- CrCu2Au15In2 [C2/m]: ML-hybrid DFT (HSE06) estimated band-gap energy 0.00 eV
- P-6m2 LiPd(0001) on Fm-3m MgO(100): ML-r2SCAN+rVV10 (remark: this method failed a lab check) work of separation per unit area 0.87 J m-2